Pb4Pt3TiO12 (Pc)
functional: ML-r2SCAN
modulus of elasticity: 142 GPa

K3Au3Sb2 (R-3m)
functional: ML-r2SCAN
modulus of elasticity: 28 GPa